Estimated by a model fitted to DFT

ML-DFT-HSE06 run on zinc-blende GaAs, nearest-neighbor Li_Ga–Sn_Ga pair finished: pairing energy (neutral pair from neutral constituents, positive = bound) = 1.64 eV
ML-estimated DFT-HSE06 run on beta-Ga2O3, nearest-neighbor Cd_Ga–Ge_Ga pair finished: pairing energy ((Cd_Ga-Ge_Ga) (q = 0) formed from Cd_Ga (q = -1) + Ge_Ga (q = +1), positive = bound) = 0.52 eV
surrogate DFT-HSE06 run on alpha-Al2O3 in R-3c, C on O's site next to a vacancy of Al finished: pairing energy (neutral pair from neutral constituents, positive = bound) = 7.72 eV
surrogate DFT-HSE06 run on m-HfO2, nearest-neighbor C_Hf–Be_i pair (remark: shallow levels aren't counted) finished: (0/2-) thermodynamic transition level below the conduction band edge = 1.39 eV